{"compound": "Li3MnCrF10", "space_group": "P31m, trigonal", "system": "interchange of one Cr atom and one Li atom, charge: 0", "method": "ML-r2SCAN+U", "energy to exchange two nearby atoms [eV]": 1.68}
{"compound": "SnGe5Si", "space_group": "P-1, triclinic", "system": "interchange of one Ge atom and one Sn atom, charge: 0", "method": "ML-r²SCAN", "energy to exchange two nearby atoms [eV]": -0.10}
{"compound": "La6CoBi2", "space_group": "Imm2", "system": "Bi and Co on each other's sites, charge: 0", "method": "ML-r2SCAN+rVV10", "energy to exchange two nearby atoms [eV]": 1.16}
{"compound": "Sr23Hf7VPO42", "space_group": "C2/c", "system": "Hf and Sr on each other's sites, charge: 0", "method": "ML-r²SCAN", "energy to exchange two nearby atoms [eV]": 1.33}
{"compound": "Li4Ba3As4", "space_group": "Immm", "system": "Ba and Li on each other's sites, charge: 0", "method": "ML-r2SCAN+rVV10", "energy to exchange two nearby atoms [eV]": 2.33}
{"compound": "Sr3Al2Sb2", "space_group": "Immm, orthorhombic", "system": "interchange of one Al atom and one Sb atom, charge: 0", "method": "ML-r²SCAN", "energy to exchange two nearby atoms [eV]": 1.14}
{"compound": "Ti2NiRuSb2", "space_group": "I-42d, tetragonal", "system": "interchange of one Ti atom and one Ru atom, charge: 0", "method": "ML-r²SCAN", "energy to exchange two nearby atoms [eV]": 1.88}
{"compound": "MnRh3Ga4", "space_group": "P4/mmm, tetragonal", "system": "interchange of one Ga atom and one Mn atom, charge: 0", "method": "ML-r²SCAN", "energy to exchange two nearby atoms [eV]": 0.67}
{"compound": "ordered In0.5Al0.5P", "space_group": "R3m, rhombohedral", "system": "interchange of one Al atom and one In atom, charge: 0", "method": "ML-r²SCAN", "energy to exchange two nearby atoms [eV]": -0.21}
{"compound": "Ba3SeO6", "space_group": "C2/m", "system": "Ba and Se on each other's sites, charge: 0", "method": "ML-r²SCAN", "energy to exchange two nearby atoms [eV]": 6.29}
{"compound": "La3CTe", "space_group": "Pm-3m, cubic", "system": "interchange of one C atom and one Te atom, charge: 0", "method": "ML-r²SCAN", "energy to exchange two nearby atoms [eV]": 3.11}
{"compound": "Yb2MnSe4", "space_group": "Fd-3m, cubic", "system": "interchange of one Mn atom and one Yb atom, charge: 0", "method": "ML-r2SCAN+rVV10", "energy to exchange two nearby atoms [eV]": 1.05}
{"compound": "Ti3Cu4", "space_group": "I4/mmm, tetragonal", "system": "interchange of one Cu atom and one Ti atom, charge: 0", "method": "ML-r²SCAN", "energy to exchange two nearby atoms [eV]": 1.70}
{"compound": "double perovskite Sm2MgTiO6", "system": "interchange of one Mg atom and one Ti atom, charge: 0", "method": "ML-r2SCAN+U", "energy to exchange two nearby atoms [eV]": 0.78}
{"compound": "La2CuAgAs2O2", "space_group": "P-4m2, tetragonal", "system": "interchange of one La atom and one Ag atom, charge: 0", "method": "ML-r²SCAN", "energy to exchange two nearby atoms [eV]": 4.50}
{"compound": "MgMo2O5", "space_group": "Cmcm, orthorhombic", "system": "interchange of one Mg atom and one Mo atom, charge: 0", "method": "ML-r2SCAN+U", "energy to exchange two nearby atoms [eV]": 0.84}